Predictions of a model fitted to DFT for known or invented materials (not first-principles results)

When the AlN (0001)/Ir interface is calculated with ML-r2SCAN with HSE06 band edges (remark: this method failed a lab check), the φBn is 3.54 eV.
We ran ML-r2SCAN+D4 on GaN9Ta4 (P3m1) and found that its estimated band gap Eg is 0.06 eV.
We ran ML-r2SCAN+D4 on CaCuSb2Sr (Cmc2_1) and found that its estimated band gap Eg is 0.00 eV.
We ran ML-HSE06 on C_N in β-lithium boron nitride (remark: further charges may be stable) and found that its (+/0) charge transition level above the VBM is 0.63 eV.